Crystal  Symmetry  Method  Electron effective mass m* [m₀]
C₂H₁₂B₂N₂  #70  ML-r2SCAN+rVV10  1.06
RhVF₆  #2  ML-r2SCAN  5.6
C₁₁H₁₁FN₂O  #4  ML-r2SCAN+rVV10  5.7
C₆H₁₂F₆N₂OSi  #4  ML-r2SCAN+rVV10  9.2
Cs₂K₃Rb₅Sr₁₀Br₃₀  #146  ML-r2SCAN+rVV10  0.41
Ag₃InF₆  #163  ML-r2SCAN+rVV10  0.46
Mg2AlGe2P5  P21  ML-r2SCAN  0.51
Cs₆Pu₃Ag₆Bi₂Se₁₄S  #8  ML-r2SCAN  14.0
Mg2Zr2Sn2TeO10  P21  ML-r2SCAN+rVV10  1.28
MgMn₃F₈  #221  ML-r2SCAN+U  0.52
Rb₉La₃B₁₂C₄F₄₂  #5  ML-r2SCAN  48
MgCdS2  P212121  ML-r2SCAN+rVV10  0.254
Ba₂Tc₂Cl₃OF₇  #115  ML-r2SCAN  23.2
TlInSn₃RhF₇  #112  ML-r2SCAN+rVV10  0.85
BaAcScZrO₆  #1  ML-r2SCAN+U  0.91
CsHBrF  Pm  ML-r2SCAN+rVV10  0.42
ordered BaSe₁.₅S₀.₅  #1  ML-r2SCAN+rVV10  0.43
Rb₄Ge  #198  ML-r2SCAN  0.234
Co₅Mn₃O₁₆  #8  ML-r2SCAN+U  15.7
ScAuSnSe₃  #62  ML-r2SCAN+rVV10  0.48
Rb₂KTbCl₆  #225  ML-r2SCAN+rVV10  1.00
BiCrBPTe₆  #148  ML-r2SCAN+rVV10  0.70
K₂Ge(OH)₆  #148  ML-r2SCAN  0.47
perovskite ErScO₃  -  ML-r2SCAN+rVV10, without spin-orbit coupling, over all directions  2.57
La₉Y₃Rh₄O₂₄  #99  ML-r2SCAN+rVV10  1.03
Zn₈B₁₂O₂₅  #38  ML-r2SCAN+rVV10  0.70
BaCdSbI  #148  ML-r2SCAN+rVV10  0.225
Cs₃GaC₂O₇  #15  ML-r2SCAN  0.60
Na₄Li₆U₅Br₃₀  #6  ML-r2SCAN+U  17.3
Ce₃MgCd₂Cl₁₂F₆  #187  ML-r2SCAN+U  41
SrTh₂B₂O₈  #166  ML-r2SCAN  3.1
Mg3Zn2O5  Cmcm  ML-r2SCAN  0.32